Estimates from a network trained on simulations for possibly hypothetical materials (not first-principles results).

formula; space group; method; resistivity at 300 K [μΩ cm]
La4Be4AlNi35; I4/mmm; ML-r²SCAN; 31.6
tetragonal ordered In0.375Ga0.625; P4/mmm; ML-GGA-PBEsol; 10.2
Zr4Ti3Fe3Co2; R-3m; ML-r²SCAN; 31.3
trigonal PrRu3As2; P3m1; ML-r²SCAN; 60